Estimates, from a fitted model

# ML-estimated band gap [eV]; ML-estimated atomic volume Ω [Å³]; ML-estimated shear modulus [GPa]
Cs3Nb2PSe11 | 1.49 31.6 8.5
Gd0.9Eu0.1NbN2O | 1.73 12.56 99
NdSbS2O | 1.35 21.2 30.3
strontium hafnium selenide | 1.51 25.8 30.9
Ga2S3Sn | 1.87 22.7 21.9
AgScSe4Ti | 0.46 22.6 21.8
Ge2OS | 1.86 18.98 21.3
In0.2Ga0.66P0.34As0.8 | 1.32 22.7 37.7
K1.94Na0.06NbCuSe4 | 2.21 29.1 8.9
KHo0.7Gd0.3S2 | 3.78 25.8 29.1
Zn0.6Mg0.4SnAs2 | 0.84 25.9 28.4
NaHo(PS3)2 | 2.71 21.7 16.9
Cu2O0.95S0.05 | 2.27 13.05 9.7
Ge3Hg3Mg3Nd2S15 | 2.59 22.7 22.7
ZnSe0.99S0.01 | 2.67 22.7 28.7
BiCsIr2O6 | 0.30 14.42 53